ML-r2SCAN+U predicts that AlCoSe₃ (space group R-3) has a clamped-ion dielectric permittivity ε(∞) of 13.2.
ML-hybrid DFT (HSE06) gives Y3LuScN5 (space group P-6m2) a clamped-ion dielectric permittivity ε(∞) of 7.34.